Estimated by a model fitted to DFT

## β-Ga2O3, complex of a Ba_Ga substitution and substitutional beryllium on the gallium sublattice
ML-predicted HSE06 results
remark: shallow levels aren't counted
ε(-1/-2) referenced to the valence band edge: 2.08 eV

## alpha-quartz SiO2 [P3221], complex of Mg occupying one Si site and Se occupying one O site at nearest-neighbour separation
surrogate HSE06 results
remark: shallow levels aren't counted
ε(+2/+1) above the valence band maximum: 1.87 eV

## InGaZnO4 [P2/m], vacant oxygen site paired with an extra, interstitial iron atom, an ordered alloy
surrogate HSE06 results
remark: shallow levels aren't counted
transition level above valence band (+2/+1): 2.25 eV

## polar orthorhombic HfO2, F-on-O substitution adjacent to substitutional Na on the Hf site
surrogate HSE06 results
remark: shallow levels aren't counted
-2/-4 thermodynamic level (from VBM): 5.94 eV

## hafnon, HfSiO4, Al_Hf substitution next to a cobalt interstitial
ML-HSE06 results
remark: shallow levels aren't counted
transition level above valence band (+1/0): 3.81 eV

## zinc-blende GaAs [F-43m], substitutional Sn on the Ga site directly beside a single Ba atom replacing Ga
estimated HSE06 results
remark: shallow levels aren't counted
ε(+1/0) − E_V: 0.14 eV

## diamond, complex of a Be atom at an interstitial site and a Cu interstitial
ML-estimated HSE06 results
remark: shallow levels aren't counted
transition level above valence band (0/-1): 4.9 eV

## cubic Y2O3 [Ia-3], complex of a B_Y substitution and substitutional B on the Y sublattice
ML-estimated HSE06 results
remark: shallow levels aren't counted
ε(0/-2) − E_V: 4.66 eV

## silicon, N in place of one Si atom paired with an extra, interstitial Si atom
ML-HSE06 results
remark: shallow levels aren't counted
transition level for +1/-1 relative to the VBM: 0.66 eV

## rock-salt MgO, boron on the magnesium site paired with chlorine replacing an oxygen atom
ML-HSE06 results
remark: shallow levels aren't counted
thermodynamic +1/0 level above the valence band: 5.55 eV

## wurtzite BeO, Ga_Be substitutional defect directly beside substitutional Ti on the Be site
ML-estimated HSE06 results
remark: shallow levels aren't counted
energy of the +1/-1 transition above the valence band top: 6.92 eV

## litharge-type SnO, single O vacancy directly beside Te on the O sublattice
ML-predicted HSE06 results
remark: shallow levels aren't counted
transition level for +2/0 relative to the VBM: 0.3 eV